## hexagonal BaZn(CO3)F2 in P63/m, hexagonal, point defect S_F
ML-HSE06 hybrid DFT results
remark: further charges may be stable
charge-state transition level (0/-) referenced to the VBM: 2.98 eV

## P42/mnm RuO2 (100)/P-3m1 CaZn2As2 (0001) interface
ML-r2SCAN+rVV10 with HSE06 band edges results
remark: this method failed a lab check
Schottky barrier to the conduction band: 1.22 eV

## monoclinic Co(SrF4)F in C2/c, monoclinic
ML-r2SCAN+U results
remark: without LO-TO splitting
maximum zone-center phonon frequency (no LO-TO splitting): 589 1/cm

## melt-quenched amorphous C65La16B16N3 (density 2.765 g/cm³)
ML-r2SCAN+rVV10 results
remark: a learned potential made the glass
E_form: 0.04 eV/atom

## Pb0.5Ba0.5HfO3–BaGe0.75Sn0.25O3 heterointerface, (001) orientation, at the in-plane lattice constant of BaSnO3
an ML model of a dielectric-dependent hybrid + SOC results
remark: this method failed a lab check
band offset CBM(BaSn0.25Ge0.75O3) − CBM(Ba0.5Pb0.5HfO3): -3.15 eV

## hexagonal Pd2Si in P-62m, hexagonal
ML-r2SCAN meta-GGA results
average linear thermal expansivity at T = 300 K: 13.2 ×10⁻⁶ K⁻¹

## TaN (100)/monolayer Bi2Te3
ML-r2SCAN+rVV10 results
unrelaxed work of separation W_sep: 1.54 J/m2

## orthorhombic ZrS3 in Cmcm, orthorhombic, point defect N_S
ML-r2SCAN+rVV10 with HSE06 band edges results
remark: further charges may be stable
charge-state transition level (0/-) referenced to the VBM: 1.09 eV